Machine-learning estimates, not calculations

- Fe(110)/Ti2C(110): ML-predicted r²SCAN+rVV10 work of separation (WoS) 3.65 J/m^2
- KYS2(0001)/PrNbO4(22-1): ML-predicted r²SCAN+rVV10 work of separation (WoS) 0.28 J/m^2
- I4/mmm Y2BiO2(103) on R-3m Sb(0001): ML-predicted r²SCAN+rVV10 work of separation (WoS) 0.59 J/m^2
- Ir4Si5(10-1)/Dy(0001): ML-predicted r²SCAN+rVV10 work of separation (WoS) 3.86 J/m^2
- Fm-3m PtIn2(111) on P-31c Ti6O(0001): ML-predicted r²SCAN+rVV10 work of separation (WoS) 2.81 J/m^2
- P63/mmc C(0001) on R3m GeTe(11-20): ML-predicted r²SCAN+rVV10 (remark: this method failed a lab check: work of separation) work of separation (WoS) 0.32 J/m^2
- LaSe(100)/Sr2In2O5(100): ML-predicted r²SCAN+rVV10 (remark: this method failed a lab check: work of separation) work of separation (WoS) 2.91 J/m^2
- Pm-3m RbAu(100) on Fd-3m MgAl2O4(100): ML-predicted r²SCAN+rVV10 work of separation (WoS) 1.61 J/m^2
- Pnma Mg2SiO4(101) on P4/nmm LaSF(001): ML-predicted r²SCAN+rVV10 work of separation (WoS) 1 J/m^2
- W5Si3(100)/fcc Co(100): ML-predicted r²SCAN+rVV10 work of separation (WoS) 3.28 J/m^2
- Lu(10-10)/YGe3(021): ML-predicted r²SCAN+rVV10 work of separation (WoS) 2.74 J/m^2
- cubic ZrO2(110)/Rb2PtC2(11-20): ML-predicted r²SCAN+rVV10 work of separation (WoS) 0.95 J/m^2
- Zr-terminated SrZrO3(010) (orthorhombic perovskite type) with a V(110) overlayer: ML-predicted r²SCAN+rVV10 (remark: this method failed a lab check: a work of adhesion's change between two substrates) interfacial cleavage energy 2.1 J/m^2
- Mg(0001)/PbO(100): ML-predicted r²SCAN+rVV10 (remark: this method failed a lab check: work of separation) work of separation (WoS) 0.31 J/m^2
- NiSb(10-11)/AgAlTe2(103): ML-predicted r²SCAN+rVV10 (remark: this method failed a lab check: work of separation) work of separation (WoS) 1.31 J/m^2
- MgS(100)/PdSe2(001): ML-predicted r²SCAN+rVV10 work of separation (WoS) 0.31 J/m^2
- Pnnm RuAs2(001) on F-43m GaP(110): ML-predicted r²SCAN+rVV10 work of separation (WoS) 1.73 J/m^2
- Nb-terminated Nb2AlC(0001) (211 MAX type) with a Be(0001) overlayer: ML-predicted r²SCAN+rVV10 (remark: this method has passed no lab check, and failed one on pairs that react) interfacial cleavage energy 4.56 J/m^2
- R-3m KBiS2(10-14) on Pnma ThS2(100): ML-predicted r²SCAN+rVV10 work of separation (WoS) 0.41 J/m^2
- Al(111)/Zn2SnO4(100) [spinel (110)]: ML-predicted r²SCAN+rVV10 (remark: this method failed a lab check: work of separation) work of separation (WoS) 1.85 J/m^2
- Sn(100)/Pt2Si(112): ML-predicted r²SCAN+rVV10 work of separation (WoS) 1.86 J/m^2
- CuS2(100)/rhombohedral CuAlO2(01-12): ML-predicted r²SCAN+rVV10 (remark: this method failed a lab check: work of separation) work of separation (WoS) 0.72 J/m^2
- R-3m Ti5Al2C3(0001) on I41md TaP(103): ML-predicted r²SCAN+rVV10 work of separation (WoS) 4.22 J/m^2
- Fm-3m Co2MnSn(110) on I-42d CuGaS2(110): ML-predicted r²SCAN+rVV10 (remark: this method failed a lab check: work of separation) work of separation (WoS) 1.61 J/m^2
- CoSn2(110)/ZrN(100): ML-predicted r²SCAN+rVV10 work of separation (WoS) 1.41 J/m^2
- NbB2(11-20)/Y3Ge4(001): ML-predicted r²SCAN+rVV10 work of separation (WoS) 3.04 J/m^2
- Zr-terminated Zr2SnC(0001) (211 MAX type) with a Pd(001) overlayer: ML-predicted r²SCAN+rVV10 (remark: this method has passed no lab check, and failed one on pairs that react) interfacial cleavage energy 5.39 J/m^2
- WSi2(110)/HoS(100): ML-predicted r²SCAN+rVV10 work of separation (WoS) 1.93 J/m^2
- LaPt2(111)/hexagonal GaN(0001)A: ML-predicted r²SCAN+rVV10 (remark: this method failed a lab check: work of separation) work of separation (WoS) 3.49 J/m^2
- Bi2GeO5(100)/BaHCl(001): ML-predicted r²SCAN+rVV10 work of separation (WoS) 0.49 J/m^2
- I4/m Ta4N5(100) on P63mc BeO(11-20): ML-predicted r²SCAN+rVV10 (remark: this method failed a lab check: work of separation) work of separation (WoS) 1.33 J/m^2
- Cu(110)/BaTe2(100): ML-predicted r²SCAN+rVV10 (remark: this method failed a lab check: work of separation) work of separation (WoS) 1.3 J/m^2